- SnLaGa3 [Cmcm]: ML-r2SCAN interband imaginary permittivity ε″ at 0.5 eV 74
- Rb₃NaSbP₃ [#160]: ML-r2SCAN+rVV10 and r2SCAN electron polaron binding energy Ep 33 meV
- SrY3Al4 [P4/mmm]: ML-r2SCAN reflectance (λ = 450 nm) 60.7 %
- Hf₃TiSi₂As₆ [#186]: ML-r2SCAN reflectance (λ = 650 nm) 48.8 %